Formula, Space group, System, Functional, Result
tetragonal Fe5Sc2Si, I4/mmm, (114) face, ML-RPBE, CO adsorption energy (RPBE) -2.22 eV
tetragonal HfMn4Mg15, P4/mmm, (115) face, ML-RPBE, E_ads(H) from RPBE -0.49 eV
hexagonal Zn3Co6Ni2GeB7, P63mc, (10-10) face, ML-RPBE, E_ads(S) from RPBE -1.43 eV
monoclinic Zn6Sn2GeS12, C2/c, (301) face, ML-RPBE, E_ads(H) from RPBE -0.19 eV